Predictions of a model fitted to DFT for materials that may not exist (not simulated directly):

With ML-r²SCAN+rVV10, we obtain for glassy aluminum hafnium zirconium oxide (Hf/(Al+Hf+Zr) = 0.41, Zr/(Al+Hf+Zr) = 0.07) (remark: a learned potential made the glass) a density of 6.41 g/cm³.